- La₅MgS₈ (#82): ML-r2SCAN bulk elastic modulus 73 GPa
- Zr₅Co₃C (#123): ML-r2SCAN bulk elastic modulus 138 GPa
- Sr₃Zn₂Sc₂As₂O₅ (#139): ML-r2SCAN bulk elastic modulus 89 GPa
- LaCu₂Fe (#194): ML-r2SCAN bulk elastic modulus 80 GPa